Estimates, from a fitted model

Table. ML-estimated thermal conductivity [W/(m K)].
thallium silver telluride TlAg3Te2 is 0.237
zinc antimonide ZnSb2 is 4.01
Fe1.95Mg0.05SiO4 is 2.97
TaNa2H7 is 2.97
terbium gold oxide Tb3Au5O12 is 3.83
KFeSbS3 is 1.30
BaFCaBiS3 is 0.85
NdOSbSe2 is 1.47